Surrogate-model predictions

* 4H-SiC, vacancy-mediated Bi_Si (V_Si partner) in charge state 0: ML-r2SCAN kinetic barrier to long-range diffusion 5.18 eV
* cubic In2O3, complex of Mo substituting for In and Be on the In sublattice at nearest-neighbour separation: ML-HSE06 binding energy in the neutral charge state 2.21 eV